P4/nmm Bi2OS2(001) on R-3m NaN3(01-12); ML-r2SCAN+rVV10 with HSE06 band edges; valence band step from NaN₃ to Bi₂OS₂ 0.97 eV